The following values are all machine-learning estimates of the named functional's results, rather than calculations or measurements. Some random noise has been added.

Going by surrogate HSE06, the pairing energy (isolated defects minus complex) for neutral pair from neutral constituents for a defect pair of Ni on a lattice site and Te on a lattice site (Ni(Ge)–Te(Ge)) in diamond-cubic Ge (#227) should be about 2.1 eV.
Property: segregation energy per dopant atom; system: interstitial Pt at the boundary between Si(110) and a film of Y<sub>2</sub>Au (relaxed from COD 2018284) (remark: an idealized interface); surrogate r2SCAN value: about -2.0 eV.
Checked the surrogate r2SCAN separation energy per unit area (after relaxation, impurity kept on the side that minimizes the energy) for the interface between Ta(110) and BaO-terminated cubic perovskite-structured BaTiO<sub>3</sub>(001) containing C at 0.25 monolayer coverage (remark: not checked against measurements) and got 0.8 J/m^2.
System: S on Ge's site next to interstitial S in diamond-cubic Ge (Fd-3m); functional: surrogate HSE06; pair binding energy (neutral pair from neutral constituents, > 0 is attractive): 1.4 eV.
In surrogate HSE06, the E_bind (neutral pair from neutral constituents, positive if bound) associated with Cd on Hf's site next to interstitial Li in monoclinic HfO2 (P21/c) is about 5.1 eV.
Going by surrogate r2SCAN, the interface segregation energy for As occupying one Si site at the interface of Si(001) with an overlayer of Ba (remark: an idealized interface) should be about -0.98 eV.
Property: binding energy (positive if they attract) (between neutral defects); system: interstitial Co next to interstitial Co in cubic BAs (F-43m); surrogate HSE06 value: 0.8 eV.
Here the complex binding energy for neutral pair from neutral constituents (positive means attraction) for the Pt_i–Sr_Si complex in zinc-blende Si0.5Ge0.5 (ordered alloy) is given by surrogate HSE06 as about 2.5 eV.
For a system consisting of the Mo interstitial at the junction of RuO<sub>2</sub> (rutile type) and Si(001) (remark: an idealized interface), the surrogate r2SCAN interface segregation energy (lowest-energy interface site minus semiconductor bulk site) is -0.95 eV.
